Values estimated by a neural network for possibly hypothetical materials.

HfZrTi2Si2Ge2 [Immm, orthorhombic] was studied in ML-r²SCAN, where its E_f equals -0.8 eV atom⁻¹. Within ML-r2SCAN with HSE06's shift, Ta20.3Nb5.1Al4.5O70.1 glass (remark: a learned potential made the glass; this method failed a lab check) is found to have an estimated Tauc optical gap of 4.5 eV. The point defect Sb_Se in AgIn3Sb2Se2 [P-4m2, tetragonal] was studied in ML-HSE (remark: further charges may be stable), where its (+/0) donor level above the valence band equals 0.0 eV. Within ML-r2SCAN+rVV10, C13H17F7O [P-1, triclinic] is found to have a hole effective mass mh* of 14 m0. Within ML-r2SCAN+rVV10, a V (110)/rutile-structured GeO2 (100) stack (remark: this method failed a lab check) is found to have a separation work of 4.2 J/m². Pd4S (100) (P-421c) covered by CoSi2 (111) (Fm-3m) was studied in ML-r2SCAN+rVV10 (remark: this method failed a lab check), where its ideal work of separation (W_sep) equals 3.9 J/m². Within ML-r²SCAN, Cu2Zn3O4 [P1, triclinic] is found to have an estimated bandgap energy of 0.1 eV. Cu3PdP4 [P-43m, cubic] was studied in ML-HSE, where its estimated bandgap energy equals 0.0 eV. Ti alloyed with Ta (T = 700 K) was studied in ML-r²SCAN, where its grain-boundary segregation free energy ΔG_seg equals -0.2 eV. Within ML-r²SCAN, ZnMn3Te4 [P-43m, cubic] is found to have an optical dielectric constant calculated with r2SCAN of 6.8. Within ML-r²SCAN, Hf3RhPd2Al3 [P-62m, hexagonal] is found to have a plasma frequency ωp of 3.4 eV. Within ML-r²SCAN, YLuSnO5 [R3, rhombohedral] is found to have a direction-averaged coefficient of linear thermal expansion (CLTE) at room temperature of 5 10⁻⁶/K. a film of HfB2 on CdTe (001) was studied in ML-r²SCAN, where its interfacial energy per unit area (γ_int) equals 1.9 J/m². Au2As [P4/nmm] was studied in ML-r²SCAN, where its resistivity ρ at 300 K equals 29 μΩ·cm. The point defect H_i in LiCu2P12 [Pbcn, orthorhombic] was studied in ML-r2SCAN with HSE06 band edges (remark: further charges may be stable), where its (+/0) donor level above the valence band equals 1.1 eV. TiV2O3 [P-3m1, trigonal] was studied in ML-r²SCAN, where its direction-averaged coefficient of linear thermal expansion (CLTE) at room temperature equals 8 10⁻⁶/K. Within ML-r2SCAN+U, with HSE06's ε∞, Li4CoSi2O7 [Cc] is found to have a static k value of 6.0. LaV3O9 [C2221, orthorhombic] was studied in ML-r²SCAN, where its electron effective mass equals 5 m0. half-Heusler HoNiSb (T/K = 300) was studied in ML-r²SCAN, where its isotopically pure lattice thermal conductivity equals 10 W/mK. Na2I2 [P-62m, hexagonal] was studied in ML-HSE, where its optical dielectric constant equals 3.2. Ca2Ge2AsP3 [C2, monoclinic] was studied in ML-r2SCAN+rVV10, where its r2SCAN-BTE orientationally averaged lattice thermal conductivity at room temperature in the isotopically pure limit equals 1.4 W/mK. Within ML-r²SCAN, the (10-11) surface of La2Co2Si [R-3m] is found to have an electron work function of 2.8 eV. Within ML-r²SCAN, the (100) surface of Y2BSi2 [P4/mbm] is found to have an E_surf of 1.4 J/m². DyAuIn [P-62m] was studied in ML-r²SCAN, where its resistivity ρ at 300 K equals 36 μΩ·cm.